| compound | symmetry | case | method | remark | (0/+) CTL above the VBM [eV] |
|---|---|---|---|---|---|
| Sc$_{2}$S$_{3}$ | Fddd, #70 | hydrogen interstitial | ML-DFT-HSE06 | further charges may be stable | 1.97 |